- AuAl2(111)/HfSe2 monolayer junction: ML-r2SCAN+rVV10 with HSE06 band edges (remark: this method failed a lab check) electron barrier height 0.2 eV
- Ag(111)/α-In2Se3 monolayer (octahedral In down) junction: ML-r2SCAN+rVV10 with HSE06 band edges (remark: this method failed a lab check) electron barrier height -0.5 eV